Neural-network predictions:

We ran ML-r2SCAN+rVV10 on a learned potential's paths on oxygen vacancy diffusion in Sm$_2$GeO$_5$ [P2$_1$/c, #14] (ion charge: -2, path: the easiest) and found that its migration barrier is 0.6 eV.
We ran ML-r2SCAN+D3 on non-crystalline GeAsSe (atomic ratio Ge:As:Se = 66:24:10) (remark: a learned potential made the glass) and found that its formation energy is 0.0 eV/atom.
When Ni(001) on Ta2C(01−12) (anti-CdI2 structure) is calculated with ML-r2SCAN+rVV10 (remark: this method failed a lab check), the work of separation is 4.4 J/m².
When Cu$_{16}$O$_{31}$ [Cm, #8] is calculated with ML-PBEsol+U, the electronic permittivity is 12.
When SrYAuSe$_3$ [P2$_1$/m, #11] is calculated with ML-r2SCAN+rVV10, the hole mass is 0.6 m_e.
We ran ML-r2SCAN+rVV10 on amorphous B68N22C10 at 2.341 g/cm³ (remark: a learned potential made the glass) and found that its formation energy is -0.2 eV/atom.
When Ta(BF$_4$)F$_4$ [P$\bar{1}$, #2] is calculated with ML-r2SCAN+rVV10, the formation energy is -3.3 eV/atom.
We ran ML-PBEsol + spin-orbit coupling on Pd$_5$TlAs [P4/mmm, #123] and found that its phonon-limited resistivity at 300 K is 14 μΩ cm.